Learned estimates of DFT results for possibly hypothetical materials:

crystal & symmetry & system & method & result \\
\hline
Zr5In2B8 & P-6m2 & (11-23) surface & an ML model of the study of adsorption in HSE06 (starting from r2SCAN's structures) & adsorption energy of N by HSE06 -1.76 eV \\
(112)-oriented GaMg$_{2}$InTe$_{4}$ surface & No. 121 & - & ML-RPBE & adsorption energy of H by RPBE 0.31 eV \\